Estimated by a model fitted to DFT

With ML-estimated HSE06, we obtain for substitutional Sb on the C site paired with the H_i defect at nearest-neighbour distance in 4H-SiC (remark: shallow levels aren't counted) a thermodynamic +2/0 level above the valence band of 1.29 eV.
With ML-estimated HSE06, we obtain for Sn on the Ge site paired with an extra, interstitial N atom in zinc-blende SiGe (an ordered alloy) a binding energy (positive if they attract) (Sn_Ge(0) + N_i(0) → Sn_Ge–N_i(0)) of 0.17 eV.
Calculations on a vacant N site in the first coordination shell of Se occupying one O site in orthorhombic Si2N2O with estimated HSE06 yield a binding energy for Se_O(0) + v_N(0) → Se_O–v_N(0) of 0.95 eV.
Calculations on the 1NN complex of a single Mn interstitial with substitutional P on the Ge site in alpha-Ge with surrogate HSE06 yield a pair binding energy at total charge 0 of 0.3 eV.
Calculations on a nearest-neighbor pair of a V_Si vacancy and a vacancy on the silicon site in ZrSiO4 (I41/amd) with ML-HSE06 yield a binding energy (positive if they attract) (v_Si(-4) + v_Si(-1) → v_Si–v_Si(-5)) of -0.36 eV.
Calculations on B on Si's site next to Ge on Si's site in hafnon (HfSiO4) with surrogate HSE06 yield a binding energy (positive if they attract) (between neutral defects) of 0.13 eV.
Calculations on the nearest-neighbour pair of the Nb_Hf substitutional defect and Nb at a site normally held by Hf in monoclinic HfO2 with ML-estimated HSE06 (remark: shallow levels aren't counted) yield a charge transition level (+2/+1) below the conduction band minimum of 2.18 eV.
With ML-estimated HSE06, we obtain for nickel substituting for gallium paired with a V_Ga vacancy in β-Ga2O3 a binding energy evaluated at the host's own trapped hole's level of -0.37 eV.